Machine-learning estimates, not calculations

rutile TiO2 [P4_2/mnm, tetragonal], complex of Re substituting for Ti and C substituting for Ti by surrogate HSE06 -> binding energy (positive means attraction) for (C_Ti-Re_Ti)^-3 from C_Ti^-2 + Re_Ti^-1 0.38 eV
β-Ga2O3 [C2/m, monoclinic], complex of Sn substituting for Ga and Nb substituting for Ga by surrogate HSE06 -> binding energy (positive means attraction) for Fermi energy at the conduction band edge 0.02 eV
C [Fd-3m], Si on C's site next to interstitial vanadium (V, which isn't a vacancy) by surrogate HSE06 -> binding energy (positive means attraction) for (Si_C-vanadium_i)^0 from Si_C^0 + vanadium_i^0 0.7 eV
Ge-I, complex of substitutional Zn and substitutional Al by estimated HSE06 -> binding energy (positive means attraction) for (Al_Ge-Zn_Ge)^-3 from Al_Ge^-1 + Zn_Ge^-2 -0.93 eV
beta-Si3N4 [P6_3/m, hexagonal], complex of a missing N atom and Y substituting for Si by ML-estimated HSE06 -> binding energy (positive means attraction) for Fermi energy at mid-gap 2.68 eV
2H-MoS2, complex of Sc substituting for Mo and Sc substituting for Mo by ML-estimated HSE06 -> binding energy (positive means attraction) for neutral defects 0.09 eV
low quartz (SiO2), complex of Zr substituting for Si and Zn substituting for Si by surrogate HSE06 -> binding energy (positive means attraction) for Fermi energy at the valence band edge 0.58 eV
h-BN, complex of Si substituting for B and Ca substituting for B by surrogate HSE06 -> binding energy (positive means attraction) for (Ca_B-Si_B)^0 from Ca_B^-1 + Si_B^+1 1.47 eV